None of the values below was calculated or measured; each is a machine-learned estimate of what the named method would yield. Some random noise has been added.

For a system consisting of Ag substituting for Sn and an empty O lattice site side by side in SnO2 (P42/mnm) (remark: all defects neutral), the estimated HSE06 pairwise binding energy is about 3.4 eV.
Note that the estimated HSE06 defect-defect binding energy for monolayer WS2 containing an added Sc atom on top of the layer and an added H atom on top of the layer as nearest neighbours (remark: all defects neutral) is 2.8 eV.
As for a complex of one Co atom in an interstitial position and the Zr vacancy at nearest-neighbour separation in monoclinic ZrO2 (remark: all defects neutral), the defect-pair binding energy with estimated HSE06 comes out at 8.5 eV.
With exchange and correlation described by estimated HSE06, the pair stabilization energy (energy saved by combining two neutral defects into a neutral complex) for a single Mo interstitial as a nearest neighbour of the Al_i defect in zinc-blende GaAs is 0.87 eV.
Property: association energy (energy released on pairing, with all species neutral); system: the nearest-neighbour configuration of a single H atom replacing N and Cr at a site normally held by B in bulk hexagonal BN; estimated HSE06 value: about 4.1 eV.
For BeO (P63mc) containing Sc at an interstitial site and an interstitial Cl atom as nearest neighbours, the estimated HSE06 binding energy (drop in energy from two distant neutral defects to one neutral pair) is 5.62 eV.
For the first-neighbour pair formed by Ga at a site normally held by Te and an added Pd atom on top of the layer in monolayer MoTe2, the estimated HSE06 neutral-state binding energy is about 1.6 eV.
This section concerns Sc2O3 with the O interstitial sitting right next to the La_Sc substitutional defect, whose neutral-pair binding energy (positive when the pair is more stable than its separate neutral parts) in estimated HSE06 is 0.7 eV.
